Machine-learning estimates, not calculations

estimated r2SCAN gives the +3 state of W_int in ZrO2 (tetragonal) a diffusion barrier of 2.33 eV.